| compound | space group | functional | maximum sphere-projected spin moment [μB] |
|---|---|---|---|
| VGa3Te4Pt | P3m1 | ML-r²SCAN+rVV10 | 2.10 |
| FeLu2Zn8 | Cm | ML-DFT (r2SCAN) | 2.77 |
| FeLaN2 | Cc | ML-DFT (r2SCAN) | 2.93 |
| As5O15V | Pc | ML-r²SCAN+U+rVV10 | 1.02 |
| BaFeGe | P4/nmm | ML-DFT (r2SCAN) | 2.96 |
| BaIr4O17P4V | P4212 | ML-r²SCAN+U | 1.39 |
| Mo4Nb5Pd | P4/mmm | ML-DFT (r2SCAN) | 0.44 |
| BeCoN8O2P4Zn2 | R3 | ML-DFT (r2SCAN) | 2.40 |
| FeO6Sc3 | Cmc21 | ML-DFT (r2SCAN) | 3.72 |
| Ag2NbNi6 | C2/m | ML-DFT (r2SCAN) | 0.42 |
| HgMn6P4 | P-6m2 | ML-DFT (r2SCAN) | 3.38 |
| Ag2CrO5 | C2/c | ML-DFT (r2SCAN) | 0.35 |
| CrIrRh6 | P4/mmm | ML-DFT (r2SCAN) | 2.68 |
| BGeNb4V6 | Cmc21 | ML-DFT (r2SCAN) | 0.43 |
| Al4Cr12Cu3Mg | Pmmm | ML-DFT (r2SCAN) | 2.82 |
| Cl4Co5Mo4Na2O16 | P-1 | ML-r²SCAN+U+rVV10 | 2.62 |
| C5H3CuSr5O2 | C2/c | ML-r²SCAN+rVV10 | 0.48 |
| FeHO4Sn | Imma | ML-r²SCAN+U | 4.02 |
| F4NiZn | I41md | ML-r²SCAN+U | 1.77 |
| V6ZnGa | Pm-3 | ML-DFT (r2SCAN) | 1.20 |
| Ca6CoZnIn2 | R-3 | ML-DFT (r2SCAN) | 1.55 |
| AuCu9V2 | P4/mmm | ML-DFT (r2SCAN) | 1.84 |
| F6GaInNi | P312 | ML-r²SCAN+U | 1.74 |
| GdZnSb | F-43m | ML-DFT (r2SCAN) | 7.13 |
| O6Ru2V | P21 | ML-r²SCAN+U | 0.95 |
| Ag2AlOsTcV4 | P4mm | ML-DFT (r2SCAN) | 0.91 |
| IrMo2NaPd11 | P4/mmm | ML-DFT (r2SCAN) | 0.77 |
| AuNi6Sb | P-6m2 | ML-DFT (r2SCAN) | 0.50 |
| Y7BeAl8V21Ir2 | P1 | ML-DFT (r2SCAN) | 1.52 |
| HgMn2Se3 | P21/m | ML-r²SCAN+rVV10 | 4.08 |
| CeNi9Ge4 | I4/mcm | ML-DFT (r2SCAN) | 0.76 |
| Al4Fe2Pd | P2/m | ML-DFT (r2SCAN) | 2.02 |